{"formula": "Au1 Ga3 Mn4", "sg": "P4/mmm", "xc": "ML-r2SCAN", "width of hyperbolic range [eV]": 0.00}
{"formula": "Ag1 Co4 Si5", "sg": "P4/mmm", "xc": "ML-r2SCAN", "formation energy with spin-orbit coupling [eV/atom]": -0.3}
{"formula": "Al1 Au1 Sc2", "sg": "P2₁/m", "xc": "ML-r2SCAN", "predicted band gap with spin-orbit coupling [eV]": 0.0}
{"formula": "ZnCo4Al8", "sg": "I4/mmm", "xc": "ML-r2SCAN", "states at Fermi level [per eV per atom]": 0.42}
{"formula": "Mn1 O6 Sc1 Te1", "sg": "P3̄1c", "xc": "ML-r2SCAN+U shifted to the HSE06 gap", "refractive index at 589 nm (along c)": 2.1}
{"formula": "Mn1 Rb2 Te2", "sg": "Ibam", "xc": "ML-r2SCAN+rVV10", "gap slope with pressure [meV/GPa]": -20}
{"formula": "film of Ga₂AsP(112) [zincblende (110)] on MoO₃(100)", "xc": "ML-r2SCAN+rVV10", "shortest distance across [Å]": 1.9}
{"formula": "As1 C2 Mn14 Pd9 Sc4 Sr3", "sg": "P3̄m1", "xc": "ML-r2SCAN", "states at Fermi level [per eV per atom]": 0.46}
{"formula": "CaAl2Ge2Au4", "sg": "P42/nmc", "xc": "ML-r2SCAN", "remark": "probably metallic, and in good metals electrons carry most of the heat", "minimum lattice thermal conductivity [W/(m K)]": 0.52}
{"formula": "Cd4 Mg3 Zn1", "sg": "I4/mmm", "xc": "ML-r2SCAN", "permittivity at 633 nm (ε2)": 15}
{"formula": "Ca2 I7 In2", "sg": "Cc", "xc": "ML-r2SCAN", "electron density of states mass [m_e]": 4}
{"formula": "I3 O13 Tl1 V2", "sg": "Ima2", "xc": "ML-r2SCAN", "electron mass (along c) [m_e]": 7}
{"formula": "As2 Bi6 O16 Zr1", "sg": "C2", "xc": "ML-r2SCAN", "r2SCAN gap without the coupling [eV]": 3.2}
{"formula": "CaPa2NiO7", "sg": "Pca21", "xc": "ML-r2SCAN", "net moment [μB per atom]": 0.00}
{"formula": "As1 F2 Rb5 S4", "sg": "Cm", "xc": "ML-HSEsol", "predicted least direct gap [eV]": 3.3}
{"formula": "Cu1 Mg1 Rh1 Si1", "sg": "F4̄3m", "xc": "ML-r2SCAN", "volume [Å³ per atom]": 13}